Task: estimate the ML-DFT (r2SCAN) result for orthorhombic lanthanum trihydride (LaH3) in Pmmn.
Answer: rigidity modulus 41.3 GPa

Q: What does ML-r2SCAN+rVV10 give for monoclinic Be10 Hg1 P14 Zn2 in C2?
A: The rigidity modulus is 66 GPa.

Task: estimate the ML-r2SCAN+rVV10 result for monoclinic Ba3 Cu3 La3 S2 Se3 Te4 in P21/m.
Answer: rigidity modulus 25.7 GPa

Task: estimate the ML-DFT (r2SCAN) result for monoclinic Ag1 Al1 Ga6 Te1 in Cc.
Answer: rigidity modulus 22.4 GPa

Q: What does ML-DFT (r2SCAN) give for tetragonal Na7 O45 Si16 Ti8 in I-42m?
A: The rigidity modulus is 51 GPa.

Task: estimate the ML-DFT (r2SCAN) result for Ta3AlN in Cmcm.
Answer: rigidity modulus 107 GPa

Task: estimate the ML-r2SCAN+rVV10 result for C8H8CaO8 in P-1.
Answer: rigidity modulus 13.3 GPa

Q: What does ML-r2SCAN+rVV10 give for hexagonal Cd1 Ga2 Mg1 Sb2 Te2 in P63mc?
A: The rigidity modulus is 20.9 GPa.